Surrogate-model predictions

{"formula": "bixbyite In2O3", "sg": "Ia-3", "case": "diffusion of interstitial Cd, +2 charge state", "xc": "surrogate DFT (r2SCAN)", "migration barrier [eV]": 0.87}